Estimates, from a fitted model

# ML-estimated coefficient of thermal expansion [10⁻⁶/K]; ML-estimated Debye temperature [kelvins]; ML-estimated point of fusion [K]; ML-estimated thermal conductivity [W m⁻¹ K⁻¹]
Nd3AlCP: 10 298 1698 5.2
HfSrSiP2O10: 6.2 484 1723 2.56
AgCd2GaTe4: 6.8 168 1100 1.37
Ca2FeH6 (Fm-3m): 16 586 1366 4.22
Pb0.01Ge0.99: 6.3 350 958 13.5
KBi2P3O11 (Pn-3): 13 356 1235 1.65
Al1.99Fe0.01GeO5: 6.6 730 1955 8.2
Ta2BS: 7.4 423 2597 32.0
CoAlO3: 7.4 740 1918 11.4
Ag0.57Cd0.43: 25 194 822 107
Ti7HfBa8O24: 9 411 1873 2.82
Pt3Ho2O6: 8 320 1980 9.4
SnCaNi: 16 280 1285 16.4
Sr2RbBr5: 33 149 953 0.72
K3Si11: 12 442 1111 13.2
Co2Zr3As12: 11 389 1436 4.21
Ca2PH: 18 412 1502 3.67
Pr0.94La0.06H1.5 (Fm-3m, no. 225): 14 316 1426 17.4
FeZnErO4 (Pnma, no. 62): 8 465 1779 4.83
Co0.79Cu0.21O: 10 443 1655 9.5
Mg2Ta2Ca3Si4O18: 6.7 533 1846 2.03
Nb2O3: 6.8 504 2133 6.0
Ca3Rh2Si3O12: 7.3 641 1935 5.8
Mn2Sb0.9Bi0.1: 27 224 1179 3.71
SBa2O5 (C2/m): 17 291 1532 1.91
SmH3: 14 400 1346 5.3
Re2Si: 7.6 362 2449 16.4
Zr3NiCa3I2O15: 12 413 1804 1.64
Mn2O0.457N0.457: 15 464 1560 10.2
TbPCRu2 (Cmcm, no. 63): 9 381 1965 13.1
NiLi4Fe2O6: 15 581 1420 4.15
BaTeS4: 16 194 946 0.94